At the ML-r2SCAN+rVV10 level, a CuAu(101)/HfC(001) (rock salt type) stack (remark: this method failed a lab check) shows a work of separation W_sep of 2.22 J/m². According to ML-r2SCAN+rVV10, a Pt(111)/Bi2O3(010) (bismite type) stack (remark: this method failed a lab check) has a work of separation W_sep of 1.01 J/m². According to ML-r2SCAN+rVV10, Ga(010) on Ta-ended Ta2N(0001) (ε-Fe2N structure) (remark: this method failed a lab check) has a work of separation W_sep of 3.89 J/m². At the ML-r2SCAN+rVV10 level, a CoAl(110)/Li2SiO3(100) (lithium metasilicate type) stack (remark: this method failed a lab check) shows a work of separation W_sep of 0.46 J/m². According to ML-r2SCAN+rVV10, a Fe(110)/Si3N4(0001) (β-silicon nitride structure) stack (remark: this method failed a lab check) has a work of separation W_sep of 2.85 J/m². At the ML-r2SCAN+rVV10 level, a Pd(111)/HfO2(−111) (baddeleyite structure) stack (remark: this method failed a lab check) shows a work of separation W_sep of 1.32 J/m². At the ML-r2SCAN+rVV10 level, a Mg(0001)/Sr-terminated SrHfO3(101) (orthorhombic perovskite type) stack (remark: this method failed a lab check) shows a work of separation W_sep of 0.80 J/m². At the ML-r2SCAN+rVV10 level, a Cu(111)/Al2SiO5(001) (andalusite type) stack (remark: this method failed a lab check) shows a work of separation W_sep of 0.83 J/m².